Surrogate-model predictions for materials that may not exist.

crystal; theory; remark; valence-band offset (PbTiO₃ minus LaSc₀.₇₅Lu₀.₂₅O₃) [eV]
PbTiO₃/LaSc₀.₇₅Lu₀.₂₅O₃ heterostructure, coherently strained to (001)-oriented LaAl₀.₅In₀.₅O₃; an ML model of a dielectric-dependent hybrid + SOC; this method failed a lab check; 0.81